Formula  Symmetry  Functional  Remark  Result
Sc$_{2}$La$_{3}$AsS$_{6}$  Pm  ML-r²SCAN+rVV10  -  bulk modulus K 76 GPa
amorphous In55Si21W15Sn9 oxide  -  ML-r²SCAN+rVV10  a learned potential made the glass  formation energy -2.1 eV per atom
yttrium copper telluride YCuTe$_{2}$  P-3m1  ML-hybrid DFT (HSE06)  -  high-frequency relative permittivity 10
amorphous S$_{0.33}$Te$_{0.27}$Ag$_{0.22}$Nb$_{0.18}$  -  ML-r²SCAN+rVV10  a learned potential made the glass  E-modulus 37 GPa